TiRu on GaSb(001) by ML-r²SCAN -> interfacial energy 1.05 J m⁻²
film of TiFe2 on ZnTe(001) by ML-r²SCAN -> interfacial energy 1.78 J m⁻²
film of NiP on F-terminated diamond(001) by ML-r²SCAN -> interfacial energy -2.66 J m⁻²
AuSn on GaN(0001) by ML-r²SCAN -> interfacial energy 1.30 J m⁻²
ScRh on Si(001) by ML-r²SCAN -> interfacial energy 0.40 J m⁻²
film of HfMo2 on InP(001) by ML-r²SCAN -> interfacial energy -0.10 J m⁻²
film of Y2Au on β-Ga2O3(100) by ML-r²SCAN -> interfacial energy -5.41 J m⁻²
film of CuS on BeTe(001) by ML-r²SCAN -> interfacial energy 0.25 J m⁻²
film of V2AlC on diamond(111) by ML-r²SCAN -> interfacial energy 2.08 J m⁻²
VAu2 on CdS(000-1) by ML-r²SCAN -> interfacial energy 0.52 J m⁻²
film of AuCu3 on diamond(111) by ML-r²SCAN -> interfacial energy 3.90 J m⁻²
film of Pd2Ga on c-BN(110) by ML-r²SCAN -> interfacial energy 3.95 J m⁻²